## Tm2MgReS6 in P-1
ML-r2SCAN results
shear modulus of elasticity: 40.0 GPa

## Rb2SiGe7 in Pbam
ML-PBEsol results
shear modulus of elasticity: 25.0 GPa